Surrogate-model predictions

| compound | symmetry | case | method | migration barrier [eV] |
|---|---|---|---|---|
| Sc2O3 | Ia-3 | Mo migration by the interstitial mechanism, bixbyite, charge 0 | surrogate r2SCAN meta-GGA | 1.86 |